Estimated by a model fitted to DFT

Within ML-DFT-HSE06, Ge_C–Ni_i in 4H-silicon carbide (P63mc) is found to have a binding energy Eb (isolated defects minus complex) for Ge_C[0] + Ni_i[−1] ⇌ (Ge_C-Ni_i)[−1] of 0.24 eV.

Be_Al–Zn_Al in alpha-alumina was studied in estimated DFT-HSE06 (remark: shallow levels aren't counted), where its (−2/−1) thermodynamic transition level below the conduction band edge equals 6.26 eV.

Within surrogate DFT-HSE06, As on O's site next to interstitial H in HfO2 (Pca21) (remark: shallow levels aren't counted) is found to have a (−2/0) thermodynamic transition level below the conduction band edge of 1.8 eV.

Within ML-DFT-HSE06, Ca_In–W_In in CuAu-type In0.5Ga0.5As (alloy in an ordered configuration) (remark: shallow levels aren't counted) is found to have a (0/+1) thermodynamic transition level below the conduction band edge of 0.14 eV.

Within ML-predicted DFT-r2SCAN, migration of the Sc_Pt–V_Pt pair in fcc platinum is found to have a migration barrier of 1.4 eV.

V_O–Cl_i in cubic indium oxide was studied in estimated DFT-HSE06 (remark: shallow levels aren't counted), where its (+1/+2) thermodynamic transition level above the valence band edge equals 2.09 eV.

Within estimated DFT-HSE06, Li_Zr–Li_Zr in monoclinic zirconia (P21/c) (remark: shallow levels aren't counted) is found to have a (−1/0) thermodynamic transition level above the valence band edge of 1.13 eV.

Within ML-predicted DFT-HSE06, Au_Si–Cl_i in diamond cubic silicon is found to have a binding energy Eb (isolated defects minus complex) for neutral defects of 1.64 eV.

Hf on In's site next to Zr on In's site in zinc-blende InP (F-43m) was studied in ML-estimated DFT-HSE06, where its binding energy Eb (isolated defects minus complex) for Hf_In[+1] + Zr_In[+1] ⇌ (Hf_In-Zr_In)[+2] equals -0.29 eV.

Within ML-estimated DFT-HSE06, Ba_Al–O_N in wurtzite aluminum nitride (P63mc) is found to have a binding energy Eb (isolated defects minus complex) for Fermi level at the valence band maximum of 0.45 eV.

I_O–Na_i in rutile tin dioxide (P42/mnm) was studied in estimated DFT-HSE06, where its binding energy Eb (isolated defects minus complex) for I_O[+1] + Na_i[+1] ⇌ (I_O-Na_i)[+2] equals -0.14 eV.

Ta_Ge–Ti_Ge in alpha-quartz germanium dioxide was studied in ML-estimated DFT-HSE06, where its binding energy Eb (isolated defects minus complex) for Ta_Ge[+1] + Ti_Ge[0] ⇌ (Ta_Ge-Ti_Ge)[+1] equals 0.14 eV.